At the ML-r2SCAN+rVV10 and r2SCAN level, Al2I3Br3 in No. 160 shows a binding energy of the electron polaron of 45 meV. According to ML-r²SCAN, Li3PO4 in No. 218 has a binding energy of the electron polaron of 204 meV. According to ML-r2SCAN+rVV10 and r2SCAN, BiTe2 in No. 12 has a binding energy of the electron polaron of 3 meV. According to ML-r²SCAN, NaMnHNO in No. 57 has a binding energy of the electron polaron of 139 meV. According to ML-r2SCAN+rVV10 and r2SCAN, CsHf6ZnPSe4S15 in No. 2 has a binding energy of the electron polaron of 50 meV. According to ML-r2SCAN+rVV10 and r2SCAN, Sr5Ba3Te8 in No. 166 has a binding energy of the electron polaron of 31 meV. According to ML-r2SCAN+rVV10 and r2SCAN, HgCd2S3 in Cc has a binding energy of the electron polaron of 14 meV. According to ML-r²SCAN, La2O2(O2) in No. 12 has a binding energy of the electron polaron of 199 meV. According to ML-r2SCAN+rVV10 and r2SCAN, Ba8Sb4OF2 in No. 139 has a binding energy of the electron polaron of 31 meV. At the ML-r2SCAN+rVV10 and r2SCAN level, WSiS4 in No. 150 shows a binding energy of the electron polaron of 8 meV. According to ML-r2SCAN+rVV10 and r2SCAN, K3RbBa3CaAs4 in No. 187 has a binding energy of the electron polaron of 23 meV. At the ML-r²SCAN level, Ga8SbAs7 in No. 216 shows a binding energy of the electron polaron of 2 meV.